# Learned estimates of DFT results

* La<sub>2</sub>SrSe<sub>4</sub> (space group Cmcm, No. 63): ML-r2SCAN+rVV10 effective mass of electrons 0.66 m_0
* C12HNF10 (space group C2): ML-r2SCAN+rVV10 estimated electronic band gap 2.80 eV